AlAs0.4375P0.5625/GaAs on Si0.75Ge0.25(001); ML-HSE06 + spin-orbit coupling (remark: this method failed a lab check); hole barrier from the first layer into the second: -0.92 eV
MgS–Si heterointerface on a (001) Zn0.75Cd0.25Se substrate; ML-HSE06 + spin-orbit coupling (remark: this method failed a lab check); hole barrier from the first layer into the second: -2.16 eV
InP–AlGaSb (Al fraction 0.75) heterointerface on a (001) ZnTe substrate; ML-HSE06 + spin-orbit coupling (remark: this method failed a lab check); hole barrier from the first layer into the second: -0.68 eV
GaAs0.375Sb0.625/In0.25Ga0.75P0.125Sb0.875 on GaSb(001); ML-HSE06 + spin-orbit coupling (remark: this method failed a lab check); hole barrier from the first layer into the second: -0.01 eV
In0.375Al0.0625Ga0.5625As0.125Sb0.875–In0.375Ga0.625As0.5625Sb0.4375 heterointerface on a (001) GaSb substrate; ML-HSE06 + spin-orbit coupling (remark: this method failed a lab check); hole barrier from the first layer into the second: 0.22 eV
CdMgS (Cd fraction 0.9375)–AlSb heterointerface on a (110) ZnTe substrate; ML-HSE06 + spin-orbit coupling (remark: this method failed a lab check); hole barrier from the first layer into the second: -1.72 eV
In0.25Al0.625Ga0.125As0.0625Sb0.9375–CdSSe (Se fraction 0.9375) heterointerface on a (110) GaSb substrate; ML-HSE06 + spin-orbit coupling (remark: this method failed a lab check); hole barrier from the first layer into the second: 1.38 eV
Si0.625Ge0.3125Sn0.0625–SiGe (Ge fraction 0.5) heterointerface on a (001) Si0.71875Ge0.28125 substrate; ML-HSE06 + spin-orbit coupling (remark: this method failed a lab check); hole barrier from the first layer into the second: 0.04 eV
AlP–GaAsP (P fraction 0.75) heterointerface on a (001) Al0.375Ga0.625As substrate; ML-HSE06 + spin-orbit coupling (remark: this method failed a lab check); hole barrier from the first layer into the second: -0.70 eV
SiSn (Sn fraction 0.0625)–SiGe (Ge fraction 0.96875) heterointerface on a (001) Si substrate; ML-HSE06 + spin-orbit coupling (remark: this method failed a lab check); hole barrier from the first layer into the second: -0.76 eV
In0.3125Al0.625Ga0.0625As0.0625P0.9375/GaAs on GaAs(110); ML-HSE06 + spin-orbit coupling (remark: this method failed a lab check); hole barrier from the first layer into the second: -0.75 eV
InAlP (In fraction 0.125)–AlGaP (Al fraction 0.625) heterointerface on a (001) GaP substrate; ML-HSE06 + spin-orbit coupling (remark: this method failed a lab check); hole barrier from the first layer into the second: -0.07 eV
In0.3125Al0.6875As0.375Sb0.625–InAlAs (In fraction 0.8125) heterointerface on a (001) InP substrate; ML-HSE06 + spin-orbit coupling (remark: this method failed a lab check); hole barrier from the first layer into the second: 0.42 eV
AlGaSb (Al fraction 0.6875)–HgMgS (Hg fraction 0.0625) heterointerface on a (001) ZnSe substrate; ML-HSE06 + spin-orbit coupling (remark: this method failed a lab check); hole barrier from the first layer into the second: 2.54 eV
In0.8125Al0.1875As0.5P0.5–AlGaSb (Al fraction 0.8125) heterointerface on a (110) GaAs substrate; ML-HSE06 + spin-orbit coupling (remark: this method failed a lab check); hole barrier from the first layer into the second: -0.90 eV
GaAsP (P fraction 0.5625)–AlGaAs (Al fraction 0.5625) heterointerface on a (001) GaAs substrate; ML-HSE06 + spin-orbit coupling (remark: this method failed a lab check); hole barrier from the first layer into the second: 0.17 eV
InAsSb (Sb fraction 0.125)–AlGaSb (Al fraction 0.3125) heterointerface on a (110) InAs substrate; ML-HSE06 + spin-orbit coupling (remark: this method failed a lab check); hole barrier from the first layer into the second: -0.34 eV
In0.6875Ga0.3125As0.5625P0.4375–InAlSb (In fraction 0.125) heterointerface on a (001) InAs0.5P0.5 substrate; ML-HSE06 + spin-orbit coupling (remark: this method failed a lab check); hole barrier from the first layer into the second: -0.51 eV
GaAs–ZnCdS (Zn fraction 0.8125) heterointerface on a (110) AlP substrate; ML-HSE06 + spin-orbit coupling (remark: this method failed a lab check); hole barrier from the first layer into the second: 1.78 eV
Ge–InGaP (In fraction 0.375) heterointerface on a (110) GaAs substrate; ML-HSE06 + spin-orbit coupling (remark: this method failed a lab check); hole barrier from the first layer into the second: 0.99 eV
InP–In0.1875Al0.625Ga0.1875As0.25Sb0.75 heterointerface on a (001) InAs substrate; ML-HSE06 + spin-orbit coupling (remark: this method failed a lab check); hole barrier from the first layer into the second: -0.52 eV
Al0.75Ga0.25As/In0.125Al0.875As on Ge(001); ML-HSE06 + spin-orbit coupling (remark: this method failed a lab check); hole barrier from the first layer into the second: 0.04 eV
GaP/In0.25Ga0.75P on Al0.375Ga0.625P(001); ML-HSE06 + spin-orbit coupling (remark: this method failed a lab check); hole barrier from the first layer into the second: -0.12 eV
In0.8125Ga0.1875As0.5P0.5–In0.5Al0.3125Ga0.1875P heterointerface on a (001) GaSb substrate; ML-HSE06 + spin-orbit coupling (remark: this method failed a lab check); hole barrier from the first layer into the second: 0.16 eV